ML estimates for possibly hypothetical materials

- 1L PtSe2 on a Tl (10-10) electrode: ML-r2SCAN+rVV10 unrelaxed W_sep 0.53 J m⁻²
- Hf in Ag at 500 K: ML-r2SCAN GB segregation free energy -0.10 eV
- AuAcO2 (I-4m2, #119): ML-r2SCAN static dielectric constant ε_0 12.4
- Be2Fe/Ga2AsSb (001) interface: ML-r2SCAN areal energy density of the interface 1.88 J m⁻²
- Fr4PdSi2O7 (P-1), neutral Fr vacancy, Fr-rich: ML-r2SCAN energy of formation 3.48 eV
- amorphous Ga63Ta37 oxide: ML-r2SCAN+rVV10 (remark: a learned potential made the glass) ρ 6.25 g/cm3
- NaNiO2 (Pna21), (010) surface, from the bulk band edges: ML-HSE06 ionisation energy 5.71 eV
- MnLaSrSbO6 (Pc, #7): ML-r2SCAN formation energy -2.65 eV/atom
- IrRh2Rb3Se6 (C2/m, #12): ML-r2SCAN bulk elastic modulus 55 GPa
- 1L SnS2 on a ZrSiTe electrode: ML-r2SCAN+rVV10 with HSE06 band edges (remark: this method failed a lab check) n-type Schottky barrier 0.30 eV
- Cu4CSe3 (I4/mmm, #139): ML-r2SCAN G 26.3 GPa
- InMgBO4 warwickite, native O interstitial: ML-HSE06 (remark: further charges may be stable) (+1/0) defect level above the top of the valence band 0.99 eV
- fcc germanium, dilute Hf impurity: ML-r2SCAN enthalpy of dissolution of the solute from its elemental form 0.58 eV
- SrGeN2 (C2/c): ML-r2SCAN isotopically pure average lattice thermal conductivity at 300 K (r2SCAN, BTE) 3.3 W/(m·K)
- Be2CsSbF8(0001) (P-3, #147): ML-r2SCAN ionisation energy 6.50 eV
- NaAsS2 (Cc, #9): ML-r2SCAN+rVV10 effective mass of a hole (m*_h) 1.77 m_0
- FeSe2 (010) (Pnnm) with a BaF2 (110) (Fm-3m) overlayer: ML-r2SCAN+rVV10 (remark: this method failed a lab check) work of separation W_sep 0.31 J m⁻²
- C34H28S2 (Ccc2): ML-r2SCAN+rVV10 electron band mass 4.2 m_0
- CrNaRb2O4 (P21, #4): ML-r2SCAN+U formation energy -1.97 eV/atom
- AcFeNiGe2 (I-4m2): ML-r2SCAN Drude plasma energy ħΩ_p 2.25 eV
- YCo5/ZnO (0001) interface: ML-r2SCAN areal energy density of the interface -2.19 J m⁻²
- MnB2O4 (I-42d, #122): ML-r2SCAN0 static dielectric constant ε_0 7.7
- MgAg (111) (Pm-3m) on BaSnO3 (110) (Pm-3m), coincidence cell 3: ML-r2SCAN+rVV10 with HSE06 band edges (remark: this method failed a lab check) n-type Schottky barrier -0.52 eV
- Ti4C3 (C2/m, #12): ML-r2SCAN bulk elastic modulus 201 GPa
- NiAl (110) (Pm-3m) on AlP (110) (F-43m): ML-r2SCAN+rVV10 with HSE06 band edges (remark: this method failed a lab check) n-type Schottky barrier 0.52 eV
- amorphous Si22Sb78: ML-r2SCAN+rVV10 (remark: a learned potential made the glass) energy of formation 0.16 eV/atom
- In0.1875Al0.75Ga0.0625As–SiGe (59.375% Ge) heterointerface, coherently strained to (110)-oriented Ge: ML-HSE06+SOC (remark: this method failed a lab check) CBO (Si0.40625Ge0.59375 relative to In0.1875Al0.75Ga0.0625As) -0.16 eV
- amorphous (SiO2)0.947(Sc2O3)0.053: ML-HSE06 (remark: a learned potential made the glass) estimated energy gap including band tails 6.09 eV
- Ir5Rh6Ni (Cmmm, #65): ML-r2SCAN Drude plasma energy ħΩ_p 5.56 eV
- Nb7TaLi8O24 (R3, #146), Co replacing Ta, in the growth environment that most promotes this defect: ML-r2SCAN with HSE06 band edges (remark: further charges may be stable) formation energy ΔE_f with the Fermi level at the center of the bandgap 1.47 eV
- Sc5Sn3/SiGe (100) interface: ML-r2SCAN areal energy density of the interface 0.01 J m⁻²
- Ba0.5Sr0.5TiO3–KNbS3 heterointerface, coherently strained to (001)-oriented Ba0.5Sr0.5HfO3: an ML model of a dielectric-dependent hybrid+SOC (remark: this method failed a lab check) CBO (KNbS3 relative to Ba0.5Sr0.5TiO3) -0.68 eV